Estimated by a model fitted to DFT

When rhombohedral BiI₃(0001) on a cubic Cs₂TeBr₆(111) substrate is calculated with ML-r²SCAN+rVV10, the work of separation is 0.2 J/m². We ran ML-r²SCAN+rVV10 on hexagonal AlB₂(101̄1) on a hexagonal NbN(101̄2) substrate and found that its work of separation is 3.5 J/m². We ran ML-r²SCAN+rVV10 on I41/amd Mo2N(001) on Fm-3m Rh2P(110) and found that its work of separation is 3 J/m². We ran ML-r²SCAN+rVV10 on cubic La(111) on a hexagonal WS₂(0001) substrate (remark: this method failed a lab check: work of separation) and found that its work of separation is 1.3 J/m². When Fd-3m ZrW2(100) on Im-3m Na(100) is calculated with ML-r²SCAN+rVV10, the work of separation is 1.6 J/m². When trigonal IrGe₄(0001) on a wurtzite-stannite Cu₂MgSiSe₄(110) substrate is calculated with ML-r²SCAN+rVV10 (remark: this method failed a lab check: work of separation), the work of separation is 0.8 J/m². We ran ML-r²SCAN+rVV10 on hexagonal Tm(101̄1) on a hexagonal Ti₃Se₄(101̄0) substrate and found that its work of separation is 2.4 J/m². We ran ML-r²SCAN+rVV10 on I41/amd YSi2(001) on Fm-3m Co2MnGa(110) and found that its work of separation is 3.3 J/m².